Values estimated by a neural network for real and hypothetical materials (not calculations):

crystal, theory, remark, Young's modulus [GPa]
a-(SiO2)0.783(SrO)0.159(Na2O)0.058, ML-r²SCAN+rVV10, a learned potential made the glass, 59
a-Si70C30 (density 2.482 g/cm³), ML-r²SCAN+rVV10, a learned potential made the glass, 165